Cs₂KLuCl₆ in Fm3̄m was studied in ML-r2SCAN+rVV10, where its estimated least direct gap equals 5.92 eV.